Q: What does ML-r²SCAN+rVV10 give for ClCuSe3 (R-3m)?
A: The hole effective mass mh* is 2.50 m₀.

Q: What does ML-DFT (PBEsol) give for HoP (Fm-3m)?
A: The room-temperature resistivity is 23.0 μΩ·cm.

Task: estimate the ML-hybrid DFT (HSE06) result for Cu2GeS4Sr (Pm).
Answer: ε∞ 5.90

Q: What does ML-DFT (r2SCAN) give for ThGaSi2 (P-3m1)?
A: The shear modulus is 38.6 GPa.

Task: estimate the ML-DFT (r2SCAN) result for Rh3Sb2Tc (P2/c).
Answer: bulk elastic modulus 183 GPa

Task: estimate the ML-hybrid DFT (HSE06) result for As2EuGa (Pnma).
Answer: E_f -0.86 eV per atom

Q: What does ML-DFT (r2SCAN) give for Cu6Fe9Ho5 (I-43m)?
A: The bulk elastic modulus is 106 GPa.

Q: What does ML-DFT (r2SCAN) give for a (011)-oriented Ag2EuS4Si surface (I222) (from the bulk band edges)?
A: The E_vac − E_VBM is 3.43 eV.

Task: estimate the ML-hybrid DFT (HSE06) result for MgS6Tl3U2 (C2/m).
Answer: predicted E_gap 1.38 eV

Q: What does ML-r²SCAN+rVV10 give for Sb2ScY3 (Ibam)?
A: The bulk elastic modulus is 69 GPa.

Task: estimate the ML-DFT (r2SCAN) result for amorphous Cu64La36 oxynitride with 32% N (remark: a learned potential made the glass).
Answer: zero-frequency dielectric constant 20.5

Q: What does ML-r²SCAN+rVV10 and PBEsol+U give for Cs3RbCa6I12Cl4 (P-1)?
A: The ε(0) is 6.8.

Q: What does ML-DFT (r2SCAN) give for FeSi3 (P6/mmm)?
A: The bulk elastic modulus is 152 GPa.

Q: What does ML-RPBE give for a (001)-oriented C5Nb6 surface (Pmmm)?
A: The RPBE adsorption energy of H is -0.32 eV.

Q: What does ML-DFT (r2SCAN) give for Pt3Rh deposited on a-Al2O3, with 4.5 interfacial O atoms per nm² (remark: a learned potential made the glass; this method failed a lab check)?
A: The effective work function is 6.21 eV.

Q: What does ML-DFT (r2SCAN) give for amorphous B47Ta53 (remark: a learned potential made the glass; the modulus is about 15% above a fully relaxed glass's)?
A: The Young's modulus E is 286 GPa.

Q: What does ML-hybrid DFT (HSE06) give for Ba3Gd4Ir2O18Sr3 (P-3m1)?
A: The predicted E_gap is 1.67 eV.

Task: estimate the ML model of a dielectric-dependent hybrid + SOC result for Sr0.5Pb0.5Zr0.25Ti0.75O3/KNb0.25Sb0.75O3 on SrTiO3(001) (remark: this method failed a lab check).
Answer: hole barrier from Sr0.5Pb0.5Zr0.25Ti0.75O3 into KNb0.25Sb0.75O3 1.65 eV

Q: What does ML-DFT (r2SCAN) give for amorphous B23H5O10Te62 (mass density 2.380 g cm⁻³) (remark: a learned potential made the glass)?
A: The zero-frequency dielectric constant is 20.3.

Task: estimate the ML model of a learned potential result for amorphous As14Sb6Te80.
Answer: density 5.81 g/cc

Task: estimate the ML-DFT (r2SCAN) result for a (01-1)-oriented Co2O9Rh4 surface (P-1).
Answer: vacuum work function 5.29 eV

Q: What does ML-DFT (r2SCAN) give for Au14CoNi (Amm2)?
A: The predicted E_gap is 0.00 eV.

Task: estimate the ML-r²SCAN+rVV10 with HSE06 band edges result for Pm-3m Cu3Au(100) on Aem2 Bi2TeO5(100) (remark: this method failed a lab check).
Answer: barrier height ΦBn 0.63 eV

Q: What does ML-DFT (r2SCAN) give for CuSbZr3 (Cmcm)?
A: The room-temperature resistivity is 62 μΩ·cm.

Q: What does ML-r²SCAN+rVV10 with HSE06 band edges give for the cubic Au(111)/rhombohedral ScBO3(10-11) contact (remark: this method failed a lab check)?
A: The barrier height ΦBn is 3.21 eV.

Q: What does ML-DFT (r2SCAN) give for CaGa2Na2O5 (C222)?
A: The effective mass of electrons is 0.40 m₀.

Q: What does ML-DFT (r2SCAN) give for Rb4Ir15Rh5Se32 (P-1)?
A: The hole effective mass mh* is 2.40 m₀.

Task: estimate the ML-r²SCAN+U result for a (311)-oriented AlMoO4 surface (Cmmm) (from the bulk band edges).
Answer: E_vac − E_VBM 7.01 eV

Task: estimate the ML-HSE06 + SOC result for GaAs0.5625Sb0.4375/In0.5Ga0.5As0.875P0.125 on InP(001) (remark: this method failed a lab check).
Answer: hole barrier from GaAs0.5625Sb0.4375 into In0.5Ga0.5As0.875P0.125 0.38 eV

Q: What does ML-hybrid DFT (HSE06) give for F7KMnNi (P21)?
A: The predicted E_gap is 3.77 eV.

Task: estimate the ML-r²SCAN+rVV10 result for a (010)-oriented InK3Sb2 surface (Ibam).
Answer: E_vac − E_VBM 2.71 eV

Q: What does ML-DFT (r2SCAN) give for amorphous SiO2/HfO2 with an oxide layer of 75% Dy and 25% W (remark: a learned potential made the glass; this method failed a lab check; the HfO2 is largely crystalline)?
A: The Vth change is -0.265 V.